Machine-learning estimates, not calculations

1. body-centered cubic W(100)/Hf(10-10) interface: ML-predicted r²SCAN+rVV10 work of separation 5.6 J/m²
2. TiB(001)/YN(100) interface: ML-predicted r²SCAN+rVV10 (remark: this method failed a lab check: work of separation) work of separation 1.87 J/m²
3. Au(100)/Ir(110) interface: ML-predicted r²SCAN+rVV10 work of separation 3.51 J/m²
4. HfGe2(001)/LaSeF(10-10) interface: ML-predicted r²SCAN+rVV10 (remark: this method failed a lab check: work of separation) work of separation 0.68 J/m²
5. Pm-3m YPt3(110) on R-3m MoB2(10-14): ML-predicted r²SCAN+rVV10 work of separation 4.2 J/m²
6. YB2(10-10)/IrO2(110) interface: ML-predicted r²SCAN+rVV10 work of separation 5.04 J/m²
7. CaIn2P2(0001)/ZnSiO3(100) interface: ML-predicted r²SCAN+rVV10 work of separation 1.21 J/m²
8. ZrTe(10-10)/BiS2(110) interface: ML-predicted r²SCAN+rVV10 (remark: this method failed a lab check: work of separation) work of separation 0.34 J/m²
9. P63/m Nb3Se4(10-10) on P4132 Nb3Al2C(110): ML-predicted r²SCAN+rVV10 work of separation 2.14 J/m²
10. YPd3(111)/HoAs(100) interface: ML-predicted r²SCAN+rVV10 work of separation 2 J/m²
11. P-3m1 Nd2O2Se(0001) on P63mc ZnS(0001)A [4H polytype]: ML-predicted r²SCAN+rVV10 work of separation 0.6 J/m²
12. TiSi2(010) (Cmcm)/Ca2Nb2O7(110) interface: ML-predicted r²SCAN+rVV10 (remark: this method failed a lab check: work of separation) work of separation 1.85 J/m²
13. Pm-3n Nb3Au(100) on Fd-3m HfMo2(100): ML-predicted r²SCAN+rVV10 work of separation 5.6 J/m²
14. Ta3B2(110)/LaGa2(10-12) interface: ML-predicted r²SCAN+rVV10 work of separation 3.12 J/m²
15. K3AuO(110)/ZrS3(001) interface: ML-predicted r²SCAN+rVV10 work of separation 0.5 J/m²
16. TiAl(101) on Ta2Si(112) (CuAl2 structure): ML-predicted r²SCAN+rVV10 (remark: this method has passed no lab check, and failed one on pairs that react) work of separation 3.69 J/m²